Estimated by a model fitted to DFT

crystal  symmetry  case  functional  remark  result
Hf0.5Zr0.5O2 in hafnia's polar orthorhombic form, with Hf and Zr in alternate (001) planes  -  substitutional La on the Zr site and substitutional B on the Hf site side by side  estimated HSE06  -  complex binding energy with E_F at mid-gap 0.61 eV
alpha-quartz GeO2  P3121  Ti at a site normally held by Ge and the Li_Ge substitutional defect side by side  ML-HSE06  shallow levels aren't counted  -1/-2 charge-state transition energy above the VBM 3.22 eV
zincite (ZnO)  -  substitutional P on the Zn site next to one Na atom in place of a host Zn atom  ML-predicted HSE06  shallow levels aren't counted  thermodynamic charge transition level (+2/0) from the valence band 2.17 eV
litharge-type SnO  -  nearest-neighbour configuration of interstitial H and La on the Sn sublattice  ML-HSE06  -  binding energy (positive if they attract) (Fermi level at the valence band's top) 0.07 eV
zinc-blende SiGe  F-43m  N on Si's site next to interstitial Ni, an ordered alloy  estimated HSE06  -  binding energy (attraction positive) for N_Si(0) + Ni_i(0) → N_Si–Ni_i(0) 0.62 eV
2H-AlN  -  Sn on Al's site next to a vacancy of N  ML-predicted HSE06  shallow levels aren't counted  transition level above valence band (-1/-2) 4.76 eV
cuprite Cu2O  -  Al_Cu substitutional defect directly beside the Ti-on-Cu substitution  ML-predicted HSE06  -  binding energy (positive if they attract) (between neutral defects) -0.06 eV
4H-SiC  -  complex of scandium substituting for silicon and an extra, interstitial chlorine atom  ML-HSE06  -  fixed-charge binding energy (q = -2) 0.29 eV
β-Ga2O3  -  Cl on O's site next to Na on Ga's site  ML-estimated HSE06  shallow levels aren't counted  transition level above valence band (0/-1) 1.08 eV
m-HfO2  -  single Li atom replacing Hf as a nearest neighbour of the C_O substitutional defect  ML-HSE06  -  binding energy (positive if they attract) (between neutral defects) 8.03 eV
tetragonal strontium titanium trioxide  No. 140  pair made of bromine at the oxygen position and vanadium in an interstitial position  ML-HSE06  shallow levels aren't counted  ε(6+/4+) − Ev 0.39 eV
zinc-blende GaP  F-43m  single F interstitial adjacent to As on the P sublattice  ML-predicted HSE06  -  binding energy associated with As_P(0) + F_i(-1) → As_P–F_i(-1) 0.08 eV
β-Si3N4  -  complex of Li at a Si site and a H atom at an interstitial site  estimated HSE06  shallow levels aren't counted  0/-1 level relative to the VBM 1.24 eV
zinc-blende GaSb  -  -2 state of B_Ga–V_Ga pair  ML-estimated HSE06  -  hopping barrier for long-range diffusion 2.19 eV
zircon-type HfSiO4  -  Zr on Hf's site next to a vacancy of O  ML-predicted HSE06  shallow levels aren't counted  (-2/-3) level measured from the valence band maximum 6.56 eV
monoclinic ZrO2  -  In_Zr substitutional defect next to an extra Mn atom between lattice sites  estimated HSE06  shallow levels aren't counted  (+1/0) level measured from the valence band maximum 2.97 eV
α-Al2O3  -  substitutional Ge on the Al site next to one Cr atom in an interstitial position  ML-HSE06  shallow levels aren't counted  energy of the -1/-2 transition above the valence band top 7.41 eV
α-quartz SiO2  -  F_O-P_O pair  ML-estimated HSE06  shallow levels aren't counted  location of ε(+3/+2) above the valence band edge 0.12 eV
rutile SnO2  P42/mnm  interstitial Be next to interstitial Na  ML-HSE06  -  energy gain upon Be_i(+2) + Na_i(+1) → Be_i–Na_i(+3) -0.57 eV
cubic BN  -  nearest-neighbor pair of interstitial H and Zn in place of one B atom  ML-estimated HSE06  -  equilibrium binding energy at the conduction band's bottom -0.23 eV
wurtzite GaN  P63mc  H atom at an interstitial site beside Y in place of one Ga atom  ML-HSE06  shallow levels aren't counted  ε(+1/-1) above the valence band maximum 2.83 eV
C  Fd-3m  complex of Si replacing a C atom and an extra, interstitial Cu atom  surrogate HSE06  -  reaction energy gain for Si_C(0) + Cu_i(0) → Si_C–Cu_i(0) 0.18 eV
cubic BAs  -  Be-on-B substitution in the first coordination shell of one Mg atom in place of a host B atom  ML-predicted HSE06  -  binding energy (attraction positive) for Be_B(-1) + Mg_B(-1) + 2 h⁺ → Be_B–Mg_B(0) 0.18 eV
zinc-blende GaAs  -  one F atom in place of a host As atom as a nearest neighbour of a single C atom replacing Ga  ML-HSE06  -  binding energy (positive if they attract) (C_Ga(0) + F_As(0) → C_Ga–F_As(0)) 1.73 eV